{"formula": "Ge–Zn0.1875Mg0.8125Se0.75Te0.25 heterointerface on a (001) Si0.875Ge0.125 substrate", "xc": "ML-HSE06 + spin-orbit coupling", "remark": "this method failed a lab check", "valence-band edge of the first layer above that of the second layer [eV]": 1.52}
{"formula": "amorphous magnesium tellurium oxide (Mg0.51Te0.49O1.49)", "xc": "ML-DFT-r2SCAN", "remark": "a learned potential made the glass", "formation energy [eV per atom]": -2.07}
{"formula": "Ce15Sm2Bi3O20", "sg": "Immm", "xc": "ML-DFT-HSE06", "remark": "4f levels left out", "predicted electronic band gap [eV]": 0.12}
{"formula": "SrMgTe2", "sg": "Pnma", "xc": "ML-HSEsol", "total (electronic + ionic) dielectric constant": 15.6}
{"formula": "K2Al3Cu8Sb", "sg": "R-3c", "xc": "ML-GW (G0W0 from r²SCAN)", "predicted electronic band gap [eV]": 0.29}
{"formula": "AlSb–InxGa1−xAs (x = 0.6875) heterointerface on a (110) GaSb substrate", "xc": "ML-HSE06 + spin-orbit coupling", "remark": "this method failed a lab check", "conduction-band edge of the second layer above that of the first layer [eV]": -1.48}
{"formula": "tetragonal Ta4N5(100)/tetragonal MgSiAs2(100)", "xc": "ML-r²SCAN+rVV10", "remark": "this method failed a lab check", "work of separation [J/m2]": 1.78}
{"formula": "K3(SeH)Se", "sg": "P21/c", "case": "(011) facet", "xc": "ML-r²SCAN+rVV10", "ionization potential (IP) [eV]": 3.18}
{"formula": "K2Rb4Te3Se9", "sg": "P213", "case": "at 300 K", "xc": "ML-r²SCAN+rVV10", "κL (isotopically pure) [W/m·K]": 0.244}
{"formula": "Hg2VO3(PO4)", "sg": "Cm", "case": "Vac_O[0] center, O-rich", "xc": "ML-DFT-r2SCAN", "formation energy E_f [eV]": 2.32}
{"formula": "SrCa3Ge2", "sg": "Pmc21", "case": "Ba_Ca center", "xc": "ML-DFT-HSE06", "remark": "further charges may be stable", "(+/0) CTL above the VBM [eV]": 0.01}
{"formula": "CaFe3Zr4O12", "sg": "Im-3", "case": "V_Zr[0] center, Zr-rich", "xc": "ML-r²SCAN+U", "formation energy E_f [eV]": 8.77}